compound, space group, system, functional, remark, result
"a-Se-Sb-S-Ta (11 at.% Sb, 9 at.% S and 7 at.% Ta, balance Se)", -, -, ML-r2SCAN+D3, a learned potential made the glass, predicted energy gap excluding band tails 1.27 eV
Mn2V4Cu3PdS12, #121, -, ML-HSE, -, predicted energy band gap 0.23 eV
SnO2(100) (P4_2/mnm) on top of GeTe(100) (Fm-3m), -, -, ML-r2SCAN+rVV10, this method failed a lab check, interface separation energy 0.66 J/m^2
amorphous Ta0.9La0.1O2.4 on InGaAs2, -, -, ML-r2SCAN with hybrid band edges, a learned potential made the glass; this method failed a lab check, electron barrier height 2.11 eV
C16H10Br2O3, #2, point defect V_O, ML-DD-RSH-CAM, further charges may be stable, trap level Et − Ev (+/0) 0.84 eV
Ho2Ni20Ge4Bi3, #123, -, ML-r²SCAN, 4f levels left out, predicted energy band gap 0.00 eV
La2O2(O2), #38, "(001) surface, from the bulk band edges", ML-r²SCAN, -, ionization energy 5.18 eV
interface between a-Nb0.6Hf0.4O2.3 and GaN, -, -, ML-r2SCAN with hybrid band edges, a learned potential made the glass; this method failed a lab check, electron barrier height 0.98 eV
Nb-doped Ru at 450 K, -, -, ML-r²SCAN, -, grain-boundary segregation free energy ΔG_seg -0.33 eV
Ti2Ga/BeTe(001) Schottky junction, -, -, ML-r²SCAN, -, interface energy E_int 0.70 J/m^2
Ir2VAl, #225, "point defect v_Al^×, Al-rich", ML-r²SCAN, -, ΔEf 2.63 eV
TaAl18Zn3Ni3Ag9, Pmn21, (100) surface, an ML model of the study of adsorption in HSE06+D4 (starting from r2SCAN's structures), -, ΔE_ads of H (HSE06-D4) -0.47 eV
LaAs3O9, #9, -, ML-r²SCAN, -, mh 7.9 m0
amorphous SiO2/HfO2 interface modified by an oxide layer of 75 at.% Ba and 25 at.% Tl on a cation basis, -, -, ML-r²SCAN, a learned potential made the glass; this method failed a lab check; the HfO2 is largely crystalline, change in threshold voltage -1.325 V
Cs6Cd6Te11, #1, -, ML-r2SCAN+rVV10, -, incompressibility 17.0 GPa
BaCu2O2, I41/amd, La on Ba's site, ML-r2SCAN with HSE06 band edges, further charges may be stable, trap level Et − Ev (+/0) 2.59 eV
V4GeC2As, #187, -, ML-r²SCAN, -, incompressibility 198 GPa
Ti2Fe2Cu3Mo4O21, #2, "point defect V_Mo^×, Mo-rich", ML-r²SCAN, -, ΔEf 7.08 eV
"GaAs0.4375P0.0625Sb0.5/InP heterojunction, pseudomorphic on InP(110)", -, -, ML-HSE06 + spin-orbit coupling, this method failed a lab check, valence band offset Ev(first layer) − Ev(second layer) 0.81 eV
KCuHgSiS4, I-4, -, ML-r2SCAN+rVV10, -, predicted energy band gap 1.07 eV
Na3Y3TeS8, #2, "point defect V_Na, at the chemical potential limit most favorable to the defect", ML-r2SCAN+rVV10 with HSE06 band edges, further charges may be stable, ΔHf (EF = E_VBM + Eg/2) 0.19 eV
Ga2Si2GeTe2S6, #2, -, ML-r²SCAN, -, me* 0.77 m0
La3In4CuAu, #12, -, ML-r²SCAN, -, shear modulus of elasticity 33.8 GPa
amorphous Si65B35 oxynitride with 18% N, -, -, ML-r²SCAN, a learned potential made the glass, static dielectric constant 4.18
Rb3Na2LiMg2CdTe6, #44, -, ML-r²SCAN, -, ion-clamped dielectric constant (r²SCAN) 4.58
Pnnm FeP2(010) on P63/mmc YCuO2(10-10), -, -, ML-r2SCAN+rVV10 with HSE06 band edges, -, valence band offset Ev(film) − Ev(substrate) 0.57 eV
NiS, Fm-3m, "S and Ni on each other's sites, charge: 0", ML-r²SCAN, -, defect formation energy E_form of a closely spaced antisite pair 5.28 eV
BaPbCr2O5, #62, -, ML-r2SCAN+U, -, formation enthalpy -2.27 eV atom⁻¹
Y3MnGa, #12, -, ML-r²SCAN, -, formation enthalpy -0.25 eV atom⁻¹
InSc2N3(310), #36, from the bulk band edges, ML-HSE, -, ionization energy 4.88 eV
NaCaSiO3(OH), #4, point defect N_O, ML-r2SCAN with HSE06 band edges, further charges may be stable, trap level Et − Ev (0/-) 2.30 eV
Zn4Ti3Ge3O16, P-1, -, ML-r²SCAN, -, ion-clamped dielectric constant (r²SCAN) 4.44